formula; theory; Schottky barrier to the conduction band [eV]
TiO2(110) (rutile structure) covered by Pd(111); ML-r2SCAN+rVV10 with HSE06 band edges; 0.70
CuAlO2(01−12) (delafossite structure) covered by Sr(111); ML-r2SCAN+rVV10 with HSE06 band edges; 0.98
Sb2O3(100) (valentinite structure) covered by Bi(0001); ML-r2SCAN+rVV10 with HSE06 band edges; 1.35
KCl(001) (rock salt structure) covered by Ir(001); ML-r2SCAN+rVV10 with HSE06 band edges; 3.19
Al3Sc(111) on LaGaO3(010) (orthorhombic perovskite structure); ML-r2SCAN+rVV10 with HSE06 band edges; 1.99
SiC(110) (zinc blende structure) covered by CuAu(101); ML-r2SCAN+rVV10 with HSE06 band edges; 0.70
In2O3(0001) (corundum structure) covered by Hf(0001); ML-r2SCAN+rVV10 with HSE06 band edges; -0.68
PbO(001) (litharge structure) covered by Pt(111); ML-r2SCAN+rVV10 with HSE06 band edges; 0.94
Si2N2O(110) (sinoite structure) covered by In(101); ML-r2SCAN+rVV10 with HSE06 band edges; 4.10
Al(001) on Zr-ended CaZrO3(010) (orthorhombic perovskite structure); ML-r2SCAN+rVV10 with HSE06 band edges; 1.51
LiCl(001) (rock salt structure) covered by Ir(111); ML-r2SCAN+rVV10 with HSE06 band edges; 4.62
ThO2(110) (fluorite structure) covered by Sn(100); ML-r2SCAN+rVV10 with HSE06 band edges; 2.66
MgF2(110) (rutile structure) covered by CuAu(101); ML-r2SCAN+rVV10 with HSE06 band edges; 3.19
CaSnO3(001) (orthorhombic perovskite structure) covered by Fe(110); ML-r2SCAN+rVV10 with HSE06 band edges; 0.33
SiC(110) (zinc blende structure) covered by Rh(001); ML-r2SCAN+rVV10 with HSE06 band edges; 0.93
AlF3(01−12) (rhombohedral trifluoride structure) covered by Cu(111); ML-r2SCAN+rVV10 with HSE06 band edges; 2.03
Rh(111) on ZrO2(100) (polar orthorhombic hafnia structure); ML-r2SCAN+rVV10 with HSE06 band edges; 1.97
NaCl(001) (rock salt structure) covered by Al3Sc(111); ML-r2SCAN+rVV10 with HSE06 band edges; 2.80
LiYF4(112) (scheelite structure) covered by Cu3Au(111); ML-r2SCAN+rVV10 with HSE06 band edges; 4.36
Nb2O5(100) (B-type pentoxide structure) covered by TiN(001); ML-r2SCAN+rVV10 with HSE06 band edges; 0.38
CaF2(111) (fluorite structure) covered by Mo(110); ML-r2SCAN+rVV10 with HSE06 band edges; 3.23
HfO2(111) (baddeleyite structure) covered by Ga(010); ML-r2SCAN+rVV10 with HSE06 band edges; 1.72
LiGaO2(100) (β-NaFeO2 structure) covered by Hf(0001); ML-r2SCAN+rVV10 with HSE06 band edges; 0.78
ZnWO4(010) (wolframite structure) covered by Ta(110); ML-r2SCAN+rVV10 with HSE06 band edges; 0.39